formula & symmetry & system & functional & remark & result \\
\hline
Ba-Bi compound Ba3Bi2 & P-3m1 & Au in an interstitial position, under the most favorable growth conditions for the defect & ML-r2SCAN with HSE06 band edges & further charges may be stable & defect formation enthalpy with the Fermi energy at midgap 0.68 eV \\
S3Sb4Se3 & Pmc21 & F on the S site, under the most favorable growth conditions for the defect & ML-r2SCAN+rVV10 with HSE06 band edges & further charges may be stable & defect formation enthalpy with the Fermi energy at midgap 0.28 eV \\
FInO11V4 & Pmmn & Mg on the In site & an ML model of the study of a defect (r2SCAN+rVV10, against HSE06's band edges, with one trapped carrier's self-interaction removed) & further charges may be stable & defect formation energy (DFE) with EF at the center of the band gap, under defect-favoring growth conditions 1.16 eV \\
AuBaLaPo2Te & Cmcm & Mg on the La site, under the most favorable growth conditions for the defect & ML-r2SCAN+rVV10 with HSE06 band edges & further charges may be stable & defect formation enthalpy with the Fermi energy at midgap 0.66 eV \\